Approximate values from a learned model (not simulated directly):

We ran ML-r2SCAN+rVV10 on amorphous Zr63La20Cr17 oxide (remark: a learned potential made the glass) and found that its formation energy is -3.4 eV/atom.